Estimates for ideal, clean interfaces

Compound & Theory & Interfacial work of separation [J m-2] \\
\hline
tetragonal Sn(110)/tetragonal TaRu(101) interface & estimated r2SCAN+rVV10 & 2.7 \\
tetragonal CuAlS$_2$(110)/orthorhombic ZnCl$_2$(010) interface & estimated r2SCAN+rVV10 & 0.6 \\